Estimates only: a machine-learned model predicted what each named method would give, and no value below is a calculation or measurement. Some random noise has been added.

The surrogate HSE06 binding energy of the complex for neutral defects (energy cost of separating the pair) for Fe on Ge's site next to Se on Si's site in zinc-blende SiGe (F-43m, an ordered alloy) is 2.26 eV.
When Re on Ge's site next to Re on Ge's site in zinc-blende SiGe (F-43m, an ordered alloy) is treated with surrogate HSE06, the E_bind for neutral defects (isolated defects minus complex) is 0.2 eV.
In the case of an interstitial F atom added to the dopant-decorated vacancy NV in silicon-I, the trapping energy (energy released when the neutral cluster binds one more neutral interstitial) from surrogate HSE06 is 3.3 eV.
Using surrogate HSE06, we find that the binding energy for neutral pair from neutral constituents (positive = bound) for Cr on Si's site next to Sr on Ge's site in zinc-blende SiGe (F-43m, an ordered alloy) is 1.89 eV.
For F on Ge's site next to vanadium on Si's site in zinc-blende SiGe (F-43m, an ordered alloy), the association energy for neutral defects (energy cost of separating the pair) at the surrogate HSE06 level of theory is about 2.5 eV.
Within surrogate HSE06, the complex binding energy for neutral defects (isolated defects minus complex) for palladium incorporated on the silicon sublattice adjacent to carbon incorporated on the silicon sublattice (Pd_Si–C_Si) in zinc blende SiGe (ordered alloy phase) comes to 0.37 eV.
For a system consisting of a Fe_Si-Pd_i pair in silicon, the surrogate HSE06 binding energy (positive if they attract) (between neutral defects) is 1.5 eV.
Next is a Fe dopant on a Ge site next to a Bi dopant on a Si site in zinc-blende Si0.5Ge0.5 (ordered alloy), where surrogate HSE06 puts the complex binding energy for neutral pair from neutral constituents (positive means attraction) at 1.9 eV.
This section concerns the defect in Si-I made by adding interstitial Mn to the dopant-decorated vacancy Be3V (remark: all defects neutral), whose interstitial trapping energy in surrogate HSE06 is 1.9 eV.
Note that the surrogate HSE06 binding energy for neutral defects (energy released on pairing) for a defect pair of substitutional Mo and the Pd interstitial in α-Ge is 1.50 eV.
The binding energy (positive if they attract) (between neutral defects) that surrogate HSE06 assigns to the Ca-S pair (Ca_Si–S_Ge) in zinc-blende SiGe (chemically ordered alloy) is 2.96 eV.
Property: trap binding energy (last interstitial only, all species neutral, positive if trapped); system: the complex formed when the Pt_i defect joins a single S2V defect in diamond-cubic germanium (Fd-3m); surrogate HSE06 value: about 2.4 eV.
Note on the (S$_\text{Ge}$ + Hf$_\text{Si}$) complex in zinc-blende SiGe (an ordered alloy): binding energy of the complex for neutral pair from neutral constituents (> 0 is attractive) with surrogate HSE06 is about 1.7 eV.
Density functional theory with surrogate HSE06 puts the binding energy of the complex (neutral defects, isolated defects minus complex) for interstitial Cl next to interstitial Fe in diamond-cubic Ge (Fd-3m) at 0.47 eV.
With surrogate HSE06, the binding energy for neutral pair from neutral constituents (energy released on pairing) for the complex formed by a Fe substitutional on Si and a Sn substitutional on Ge in zinc-blende SiGe (F4̄3m, ordered arrangement of the alloy atoms) is 0.2 eV.
Turning to the (Coᵢ + Cr_Si) complex in Si-I, the surrogate HSE06 E_bind for neutral defects (positive if bound) amounts to 1.9 eV.
Estimated E_b for neutral pair from neutral constituents (> 0 is attractive) for a substitutional F atom complexed with a substitutional vanadium atom in diamond cubic Si (surrogate HSE06): 2.3 eV.
